# Neural-network predictions for materials that may not exist

We ran ML-DFT-r2SCAN on a neutral silicon vacancy (V(Si)) in rhombohedral Li8Si3 (R-3m, rhombohedral) (Si-rich) and found that its energy of formation is 1.6 eV.
When NdZr3Bi12Pd48 (P-1) is calculated with ML-DFT-r2SCAN, the ħω_p is 2.5 eV.
We ran ML-DFT-HSE06 on Rh on S's site in Ba3VS5 (Pnma) (remark: further charges may be stable) and found that its transition level ε(0/1-) measured from the VBM is 1.2 eV.
We ran ML-DFT-r2SCAN on orthorhombic Ba2PdS3 (Immm, orthorhombic) and found that its formation energy per atom is -1.7 eV atom⁻¹.